# Approximate values from a learned model for materials that may not exist (not first-principles results)

compound, symmetry, functional, modulus of elasticity in shear [GPa]
Ca2NbAs2, P-3m1, ML-r2SCAN+rVV10, 22.7
Ge2B2O5, P1, ML-r²SCAN, 27.7
LaOI, P4/nmm, ML-r2SCAN+rVV10, 22.4
Ti16H12N2O5Zn, P2_1, ML-r2SCAN+rVV10, 83